Surrogate-model predictions

Formula & Symmetry & System & Functional & Result \\
\hline
α-Al2O3 & - & extra, interstitial fluorine atom beside an extra, interstitial cobalt atom & surrogate HSE06 & binding energy (positive if they attract) (Co_i(-1) + F_i(-1) → Co_i–F_i(-2)) 0.15 eV \\
w-AlN & - & extra, interstitial Fe atom beside Hf substituting for Al & ML-predicted HSE06 & binding energy, neutral complex from neutral partners 0.84 eV \\
beta-Ga2O3 & C2/m & Lu at a site normally held by Ga as a nearest neighbour of Be substituting for Ga & ML-estimated HSE06 & binding energy when E_F lies at the conduction band's bottom 0.21 eV \\
h-BN & P63/mmc & N_B-P_B pair & ML-HSE06 & charge-conserving binding energy for N_B(0) + P_B(-1) → N_B–P_B(-1) 1.64 eV \\
tetragonal SnO & - & nitrogen at the oxygen position neighboring the vanadium interstitial & ML-estimated HSE & binding energy for E$_F$ = E$_v$ + E$_g$/2 (isolated defects minus complex) 1.18 eV \\
wurtzite GaN & P63mc & nearest-neighbour configuration of an extra Cl atom between lattice sites and a single S atom replacing N & ML-estimated HSE06 & binding energy of the neutral pair 1.21 eV \\
zinc-blende GaSb & - & B atom occupying a Ga site paired with Mg replacing a Ga atom & ML-predicted HSE06 & binding energy with the Fermi level at the valence band's top 0.08 eV \\
C & Fd-3m & extra H atom between lattice sites directly beside the Ru_C substitutional defect & ML-estimated HSE06 & binding energy when E_F lies at mid-gap 2.9 eV \\
3C-SiC & - & nearest-neighbor pair of an extra, interstitial iron atom and sulfur substituting for silicon & ML-predicted HSE06 & binding energy (positive if they attract) (S_Si(+2) + Fe_i(+1) → S_Si–Fe_i(+3)) -0.97 eV \\
bulk 2H-MoS2 & - & Si on Mo's site next to a vacancy of Mo & surrogate HSE06 & binding energy of the -3 complex 0.47 eV \\
zincblende GaP & No. 216 & In incorporated on the Ga sublattice complexed with a vanadium interstitial defect & ML-estimated HSE06 hybrid DFT & complex binding energy (energy cost of separating the pair) for (In$_\text{Ga}$–vanadium$_\text{i}$)$^{+}$ from In$_\text{Ga}^{0}$ + vanadium$_\text{i}^{+}$ 0.14 eV \\
α-quartz SiO2 & P3221 & nearest-neighbor pair of P in place of one Si atom and a Nb_Si substitution & ML-estimated HSE06 & charge-conserving binding energy for Nb_Si(-1) + P_Si(-1) → Nb_Si–P_Si(-2) 0.56 eV \\
HfZrO4 & Pc & Ta_Hf-Ti_Hf pair, an ordered alloy & ML-HSE06 & binding energy (attraction positive) for Ta_Hf(-3) + Ti_Hf(-2) → Ta_Hf–Ti_Hf(-5) -0.62 eV \\
zinc-blende BAs & - & Ta at a site normally held by B in the first coordination shell of an empty B lattice site & ML-HSE06 & neutral binding energy 2.59 eV \\
zinc-blende GaAs & F-43m & vacancy of As next to interstitial Na & estimated HSE06 & pair binding energy at total charge +2 0.27 eV \\
quartz-type GeO2 & - & C replacing a Ge atom next to a vacant Ge site & ML-predicted HSE06 & binding energy evaluated at mid-gap 0.97 eV \\